{"compound": "SrZn2P2 (0001)/platinum disulfide (0001)", "method": "ML-r2SCAN+rVV10", "remark": "this method failed a lab check", "work of separation [J/m²]": 0.52}
{"compound": "P6222 NbGe2(10-10) on R-3c AlF3(10-11)", "method": "ML-r2SCAN+rVV10", "remark": "this method failed a lab check", "work of separation [J/m²]": 0.92}
{"compound": "cadmium tin arsenide (110)/rubidium chloride (100)", "method": "ML-r2SCAN+rVV10", "remark": "this method failed a lab check", "work of separation [J/m²]": 0.18}
{"compound": "thallium iodide (001)/rhombohedral germanium telluride (11-20)", "method": "ML-r2SCAN+rVV10", "remark": "this method failed a lab check", "work of separation [J/m²]": 0.37}
{"compound": "titanium nitride (100)/thorium (110)", "method": "ML-r2SCAN+rVV10", "remark": "this method failed a lab check", "work of separation [J/m²]": 1.89}
{"compound": "Cmcm NiB(010) on C2/c Ta2O5(100)", "method": "ML-r2SCAN+rVV10", "remark": "this method failed a lab check", "work of separation [J/m²]": 0.83}
{"compound": "HoMg (100)/hexagonal molybdenum ditelluride (0001)", "method": "ML-r2SCAN+rVV10", "remark": "this method failed a lab check", "work of separation [J/m²]": 1.31}
{"compound": "silver (110)/Ti2AlC (0001)", "method": "ML-r2SCAN+rVV10", "remark": "this method failed a lab check", "work of separation [J/m²]": 3.28}
{"compound": "niobium arsenide (001)/indium phosphide (100)", "method": "ML-r2SCAN+rVV10", "remark": "this method failed a lab check", "work of separation [J/m²]": 3.29}
{"compound": "Pnma Sr2Si(100) on Im-3m Li(110), fit 2", "method": "ML-r2SCAN+rVV10", "remark": "this method failed a lab check", "work of separation [J/m²]": 0.87}
{"compound": "Cmcm TlI(010) on Fm-3m Mg2Si(110), fit 2", "method": "ML-r2SCAN+rVV10", "remark": "this method failed a lab check", "work of separation [J/m²]": 0.51}
{"compound": "tantalum monoboride (001)/beryllium selenide (110), lattice match 2", "method": "ML-r2SCAN+rVV10", "remark": "this method failed a lab check", "work of separation [J/m²]": 1.62}
{"compound": "beryllium oxide (10-10)/Cu2CdSnTe4 (001)", "method": "ML-r2SCAN+rVV10", "remark": "this method failed a lab check", "work of separation [J/m²]": 0.38}
{"compound": "magnesium selenide (100)/titanium monosilicide (001), lattice match 4", "method": "ML-r2SCAN+rVV10", "remark": "this method failed a lab check", "work of separation [J/m²]": 0.93}
{"compound": "nickel antimonide (10-10)/calcium orthogermanate (100)", "method": "ML-r2SCAN+rVV10", "remark": "this method failed a lab check", "work of separation [J/m²]": 0.48}
{"compound": "Zn3Mo2O9 (001)/silicon ditelluride (01-11)", "method": "ML-r2SCAN+rVV10", "remark": "this method failed a lab check", "work of separation [J/m²]": 0.42}
{"compound": "F-43m SiC(110) on Fm-3m Ir(110), fit 2", "method": "ML-r2SCAN+rVV10", "remark": "this method failed a lab check", "work of separation [J/m²]": 4.30}
{"compound": "dizirconium silicide (001)/hafnium diselenide (0001)", "method": "ML-r2SCAN+rVV10", "remark": "this method failed a lab check", "work of separation [J/m²]": 1.78}
{"compound": "copper dialuminide (110)/cubic tantalum nitride (100), lattice match 2", "method": "ML-r2SCAN+rVV10", "remark": "this method failed a lab check", "work of separation [J/m²]": 1.92}
{"compound": "Pm-3m YAg(111) on Cmce Bi2TeO6(110)", "method": "ML-r2SCAN+rVV10", "remark": "this method failed a lab check", "work of separation [J/m²]": 5.22}
{"compound": "Pm-3m ScAl3(110) on P42/nmc HfO2(100)", "method": "ML-r2SCAN+rVV10", "remark": "this method failed a lab check", "work of separation [J/m²]": 1.75}
{"compound": "thallium bismuth telluride (0001)/rhombohedral alumina (0001)", "method": "ML-r2SCAN+rVV10", "remark": "this method failed a lab check", "work of separation [J/m²]": 0.56}
{"compound": "Nb3B4 (101)/TiPtGe (100)", "method": "ML-r2SCAN+rVV10", "remark": "this method failed a lab check", "work of separation [J/m²]": 3.56}
{"compound": "gallium arsenide (110)/Bi2Se3O10 (110)", "method": "ML-r2SCAN+rVV10", "remark": "this method failed a lab check", "work of separation [J/m²]": 0.39}